Surrogate-model predictions

estimated r²SCAN+rVV10 gives rhombohedral GeTe(112̄0) grown on tetragonal ZrO₂(001) a work of separation (WoS) of 0.35 J m⁻². estimated r²SCAN+rVV10 predicts that Fd-3m YRh2(110) on P6/mmm ZrB2(10-11) has a work of separation (WoS) of 3.99 J m⁻². estimated r²SCAN+rVV10 gives Pm-3m ScAl3(100) on I41/a BaMoO4(001) (remark: this method failed a lab check: work of separation) a work of separation (WoS) of 1.17 J m⁻². estimated r²SCAN+rVV10 predicts that Na(110) on Ga-ended Ti2GaC(0001) (211 MAX structure) (remark: this method has passed no lab check, and failed one on pairs that react) has an interfacial cleavage energy of 1.26 J m⁻².